Approximate values: calculated results with some random noise added.

In the case of the junction between AlSb and Al0.125Ga0.875As0.25Sb0.75, coherently strained to (001)-oriented InAs, the conduction band lineup (Al0.125Ga0.875As0.25Sb0.75 measured from AlSb) from approximate HSE06 + spin-orbit coupling is about -0.60 eV.
Property: conduction band lineup (In0.4375Ga0.5625P measured from Al0.875Ga0.125As0.6875P0.3125); system: the junction between Al0.875Ga0.125As0.6875P0.3125 and Ga0.5625In0.4375P, coherently strained to (110)-oriented GaAs; approximate HSE06 + spin-orbit coupling value: 0.28 eV.
For the junction between GaP0.6875As0.3125 and Al0.6875In0.3125As, coherently strained to (001)-oriented GaAs, we find the approximate HSE06 + spin-orbit coupling conduction band lineup (In0.3125Al0.6875As measured from GaAs0.3125P0.6875) to be about -0.19 eV.
Checked the approximate HSE06 + spin-orbit coupling conduction band lineup (Hg0.25Mg0.75S0.5625Se0.4375 measured from MgSe) for the junction between MgSe and Hg0.25Mg0.75S0.5625Se0.4375, coherently strained to (001)-oriented InP and got -0.87 eV.
Q: What is the approximate HSE06 + spin-orbit coupling conduction band lineup (Al0.0625Ga0.9375P measured from Al0.5625Ga0.4375P) for the junction between Ga0.4375Al0.5625P and Ga0.9375Al0.0625P, coherently strained to (001)-oriented GaP? A: 0.45 eV.
Note that the approximate HSE06 + spin-orbit coupling conduction band lineup (In0.1875Al0.4375Ga0.375P measured from GaP) for the junction between GaP and In0.1875Al0.4375Ga0.375P, coherently strained to (001)-oriented GaP is about -0.3 eV.
If you need the conduction band lineup (Si0.9375Sn0.0625 measured from Si0.09375Ge0.90625) for the junction between Ge0.90625Si0.09375 and Sn0.0625Si0.9375, coherently strained to (110)-oriented Si, approximate HSE06 + spin-orbit coupling gives about -0.16 eV.
